Properties predicted by machine learning

When LaHf11Au (C2/m) is calculated with ML-r²SCAN, the reflectance (633 nm) is 59 %.
We ran ML-r²SCAN on W3Co3C (Fd-3m) and found that its vibrational free energy (200 K) is 24 meV/atom.
When KIr2Ge2 (P4/mbm) is calculated with ML-r²SCAN, the cohesive energy is 4.8 eV/atom.
We ran ML-r2SCAN+rVV10 with HSE06 band edges on interstitial H in Ag2HgSiTe2S2 (C2) (in the growth that favours it most) (remark: further charges may be stable) and found that its formation energy with Fermi level at valence band top (charge 0) is 1.6 eV.